Machine-learning estimates, not calculations

| Compound | Symmetry | System | Method | Remark | Result |
|---|---|---|---|---|---|
| zinc-blende GaP | F-43m | Se on P's site next to Si on Ga's site | estimated hybrid DFT (HSE06) | - | binding energy Eb for neutral pair from neutral constituents (isolated defects minus complex) -0.17 eV |
| diamond-cubic Ge | - | vacancy-mediated silicon diffusion on the germanium sublattice, q = +1 | ML-estimated DFT (r2SCAN) | - | migration barrier 1.12 eV |
| tetragonal GeO₂ | - | sodium-iodine pair (NaGe–IO) | estimated hybrid DFT (HSE06) | shallow levels aren't counted | ε(1+/0) − Ev 1.12 eV |
| baddeleyite (ZrO₂) | - | oxygen-calcium pair (Oᵢ–Ca_{Zr}) | surrogate hybrid DFT (HSE06) | - | binding energy Eb for neutral pair from neutral constituents (isolated defects minus complex) 1.4 eV |
| monoclinic HfO₂ | - | copper-tungsten pair (Cuᵢ–W_{Hf}) | surrogate hybrid DFT (HSE06) | shallow levels aren't counted | ε(2-/3-) − Ev 5.36 eV |
| 4H-SiC | P6₃mc, #186 | sulfur-gallium pair (SC–GaC) | surrogate hybrid DFT (HSE06) | shallow levels aren't counted | ε(0/1-) − Ev 3.05 eV |
| quartz (SiO₂) | P3₂21, #154 | yttrium-phosphorus pair (YSi–PSi) | ML-hybrid DFT (HSE06) | - | binding energy Eb for n-type limit, EF = Ec (isolated defects minus complex) 0.35 eV |
| c-Si | - | antimony-iodine pair (SbSi–ISi) | surrogate hybrid DFT (HSE06) | - | binding energy Eb for n-type limit, EF = Ec (isolated defects minus complex) 0.67 eV |